Estimated by a model fitted to DFT

F-43m CuCl(110) on Immm CsS(101) by ML-predicted r2SCAN+rVV10 -> separation work 0.31 J/m²
C40 TaGe2 (10-11) deposited on monoclinic MgV2O6 (001) by ML-predicted r2SCAN+rVV10 (remark: this method failed a lab check: work of separation) -> separation work 1.2 J/m²
fcc Pt (100) deposited on fcc Pd (100) by ML-predicted r2SCAN+rVV10 -> separation work 4.59 J/m²
cubic TaN (100) deposited on cubic TbHg (110) by ML-predicted r2SCAN+rVV10 -> separation work 2.28 J/m²